Estimates, from a fitted model

For each compound: ML-estimated bandgap [electron volts]; ML-estimated enthalpy of formation ΔH_f [eV/atom]
Ba0.12Cl2CuO2Sr1.88 = 2.0 -2.43
Na0.6Cs0.4ScSe2O6 = 5.2 -1.96
Sr2MnRb2(SeO)2 = 2.3 -2.06
iron gallium oxide Fe1.37Ga0.63O3 = 2.2 -1.86
GaSb0.99P0.01 = 0.68 -0.22
rubidium cadmium gallium telluride RbCd4Ga5Te12 = 1.6 -0.52
sodium holmium selenide NaHoSe2 = 3.1 -1.92
CsTb9(Ca2Se9)2 = 1.9 -2.14
Ga0.03Ge0.97Te = 0.71 -0.20
Al2Ba8O14Te [C2/m] = 3.6 -2.96
Ga2(CN2)3 = 4.1 -0.01
zinc bismuth selenide ZnBi2Se4 = 0.79 -0.45
neodymium rubidium zinc sulfide NdRbZnS3 = 3.2 -1.75
InAgAl4Te8 = 1.4 -0.52
Y3Si3Ag3Ge2Te16 = 0.74 -0.55
barium palladium carbide Ba2PdC2 = 1.4 -0.31
AgGe3P3 = 1.3 -0.10
Sn2SbS0.77Se1.23I3 = 1.5 -0.39
Na7Li2GaC2O10 = 4.9 -1.98
Bi1.98Ca0.02CdS4 = 1.3 -0.44
calcium copper fluoride Ca0.6Cu0.4F2 = 4.9 -3.31
Rb2SrSb2O7 = 3.4 -2.12
Cs2SeBr4I2 = 1.8 -0.98
cesium rubidium fluoride Cs0.94Rb0.06F = 9.7 -2.87
cadmium manganese selenide Cd0.97Mn0.03Se = 1.9 -0.72
barium phosphide = 1.1 -1.18
HoSe4Sb2Br = 1.2 -0.89
Sr3SbO6 = 4.0 -2.76
ordered Cs0.5Li0.5Cl = 8.2 -2.22
GdGeKTe4 = 1.1 -0.92
rubidium sodium bromide Rb0.15Na0.85Br = 6.8 -1.89
Hf2K3P5S18 = 2.8 -0.90